Estimated by a model fitted to DFT

formula; method; remark; work of separation [J/m²]
CaMg₂Sb₂(0001)/tetragonal PbTiO₃(100) junction; ML-predicted r²SCAN+rVV10; -; 1.34
Im-3m Fe(110) on F-43m TiNiSn(110); ML-predicted r²SCAN+rVV10; this method failed a lab check: work of separation; 4.35
La₂Hf₂O₇(110)/cubic GaN(110) junction; ML-predicted r²SCAN+rVV10; -; 1.02
Imm2 Cu2SnTe3(101) on Pm-3m TbMg(100); ML-predicted r²SCAN+rVV10; -; 2.25
Os(0001)–Ru-terminated RuSi(111) (caesium chloride type) interface; ML-predicted r²SCAN+rVV10; this method has passed no lab check, and failed one on pairs that react; 4.3
Ru(0001)/TaSe₃(001) junction; ML-predicted r²SCAN+rVV10; -; 2.14
Nb₂₁S₈(100)/NaH(100) junction; ML-predicted r²SCAN+rVV10; this method failed a lab check: work of separation; 1.26
Fm-3m TiC(100) on I4/mmm MoSi2(110); ML-predicted r²SCAN+rVV10; -; 2.84